Estimated by a model fitted to DFT

Task: estimate the ML-HSE06 result for the nearest-neighbour configuration of Si substituting for Hf and Te at a site normally held by O in polar orthorhombic HfO2 (remark: shallow levels aren't counted).
Answer: +6/+4 thermodynamic level below the CBM 5.2 eV

Q: What does ML-HSE06 give for Mn on Si moving with a neighbouring V_Si in charge state +1 in SiC (F-43m) (3C)?
A: The migration barrier is 6.34 eV.